Ni3PtGe4 (P21/m), (10-2) slab
functional: ML-r2SCAN+rVV10
vacuum work function: 4.80 eV

Si0.46875Ge0.53125–Ge heterointerface on a (001) GaAs substrate
functional: ML-HSE06 + spin-orbit coupling
remark: this method failed a lab check
conduction band discontinuity ΔEc (positive if higher in Ge): 0.25 eV

FeRhPt (I4mm)
functional: ML-r2SCAN
bare plasma frequency ωpl: 5.73 eV

Zn3Cr3Co9Ir (Cmcm), (110) slab
functional: ML-r2SCAN
surface energy σ: 2.14 J m-2